Estimated by a model fitted to DFT

formula, symmetry, case, method, remark, (2-/4-) transition level below the conduction band [eV]
HZO, "Pc, monoclinic", "C_Zr-Sr_Hf pair, an ordered alloy", ML-predicted hybrid DFT (HSE06), shallow levels aren't counted, 0.84